Estimated by a model fitted to DFT

Task: estimate the surrogate HSE06 result for As on Hf's site next to C on Hf's site in m-HfO2.
Answer: fixed-charge binding energy for As_Hf(-3) + C_Hf(-4) → As_Hf–C_Hf(-7) -0.37 eV

Task: estimate the ML-HSE06 result for the nearest-neighbour configuration of a single Bi atom replacing C and a single Ag atom replacing Si in 3C-SiC [F-43m].
Answer: pair binding energy (Ag_Si(-3) + Bi_C(+1) → Ag_Si–Bi_C(-2)) 2.13 eV

Q: What does surrogate HSE06 give for an Ag atom occupying a Ga site paired with a H atom at an interstitial site in α-GaN?
A: The fixed-charge binding energy for Ag_Ga(-2) + H_i(+1) → Ag_Ga–H_i(-1) is 2.08 eV.